formula & space group & theory & remark & result \\
\hline
amorphous W$_{75}$N$_{20}$P$_5$ & - & ML-r²SCAN & a learned potential made the glass & formation energy 0.17 eV per atom \\
SnSiO3 & P2/c & ML-r²SCAN & - & effective mass of a hole (m*$_h$) 2.31 m_0 \\